Provenance: each value below was estimated by a machine-learned model emulating the named method, and none was calculated or measured. Some random noise has been added.

Question: For Co occupying one Si site as a nearest neighbour of O occupying one Si site in Si, what is the pair binding energy (energy of the isolated neutral defects minus that of the neutral pair) in estimated HSE06? Answer: 1.94 eV.
Here the pair dissociation energy (energy needed to split the neutral pair into isolated neutral defects) for SiGe, ordered as zinc blende (the real alloy is random) containing Hf on the Ge sublattice and one Na atom in an interstitial position as nearest neighbours is given by estimated HSE06 as 1.0 eV.
The binding energy (neutral pair relative to its separate neutral parts, positive if bound) obtained with estimated HSE06 for the first-neighbour pair formed by the Mo_Si substitutional defect and the Pd_i defect in Si (Fd-3m) is 2.6 eV.
Here the total complex binding energy (summed formation energies of the neutral constituents minus that of the neutral cluster) for a monovacancy with two Sb and one N substituted in its first shell in Si (Fd-3m) is given by estimated HSE06 as about 5.7 eV.
Based on estimated HSE06, the incremental interstitial binding energy for the complex formed when one Mo atom in an interstitial position joins a cluster of three Se substituted next to a vacancy in Ge (Fd-3m) (remark: all defects neutral) is estimated at about 1.8 eV.
Applied to a defect pair in SiGe, ordered as zinc blende (the real alloy is random) with B at a site normally held by Si next to one Sc atom in place of a host Ge atom, estimated HSE06 gives the pair stabilization energy (energy saved by combining two neutral defects into a neutral complex) as 0.8 eV.
If you need the binding energy for a single Cr interstitial adjacent to the W-on-Ge substitution in SiGe (remark: all defects neutral), estimated HSE06 gives 2.1 eV.
Estimated HSE06 total binding energy (fully separated minus clustered, neutral charge states throughout) for the vacancy-centred B3NV cluster in germanium: 1.92 eV.
Estimated HSE06 trapping energy (energy released when the neutral cluster binds one more neutral interstitial) for Cl at an interstitial site attached to the dopant-decorated vacancy Zn4V in silicon: about 5.3 eV.
The estimated HSE06 result for the neutral-state binding energy of Ba on the Si sublattice immediately neighbouring F at a site normally held by Si in SiGe is 3.0 eV.
